Machine-learning estimates for real and hypothetical materials (not calculations):

Formula  Space group  System  Method  Result
tetragonal Sr2Ga7Sn  #115  -  ML-r2SCAN  solar energy absorption of an opaque layer 36.6 %
Rb2Li2SiO4  P-1  -  ML-r2SCAN + SOC  conduction-band spin splitting 0.0 meV
orthorhombic Ca12Lu3Hf4VN20  #38  -  ML-r2SCAN  logarithmic derivative of the magnetic moment with respect to volume 0.83
tetragonal Zn9PtHg8Sn9  #119  -  ML-r2SCAN  cell volume per atom 23.7 Å³ per atom
Ni8Ga2Pd  C2/m  -  ML-r2SCAN  μ0M 0.299 T
TiCrCu2Au2O10  Cmcm  -  ML-r2SCAN+U and HSE06  normal-incidence reflectivity from ε∞ 0.159
LuWNbGe2  I-4m2  -  ML-r2SCAN  ε2 at 2 eV excluding the intraband (Drude) term 21.9
hexagonal La3Ga2PtSn3  #186  -  ML-r2SCAN  N(EF) 0.496 per eV per atom
Tm2Ni3Si5  Ibam  -  ML-r2SCAN  ε2 at 0.75 eV excluding the intraband (Drude) term 45.9
monoclinic Li2In2W3TeO16  #3  for T = 300 K  ML-r2SCAN  κ-weighted median phonon speed 2.60 km/s
hexagonal Hf2Ta3Ni  #194  -  ML-r2SCAN  N(EF) 0.87 per eV per atom
triclinic Zr2NiMg  #2  -  ML-r2SCAN  second-order elastic constant C44 36.7 GPa
BaInGa  P213  -  ML-r2SCAN  N(EF) 0.161 per eV per atom
triclinic TlNb6Cl19  #2  -  ML-r2SCAN+rVV10  splitting of the top two valence bands 0.536 eV
triclinic C16H16Br2P2O3  #2  -  ML-r2SCAN  r2SCAN band gap before spin-orbit correction 3.74 eV
BaCa4O5  C2/m  (101) surface  ML-r2SCAN  estimated surface band gap 3.08 eV